ML estimates for possibly hypothetical materials (not first-principles results)

When monoclinic La₃ZnS₃O₁₀ (C2/c) is calculated with ML-DFT-r2SCAN, the static k value is 13.7. When a-ZnPWOx (Zn:P:W = 67:23:10) is calculated with ML-r2SCAN+rVV10 (remark: a learned potential made the glass), the Young's modulus (Y) is 69 GPa.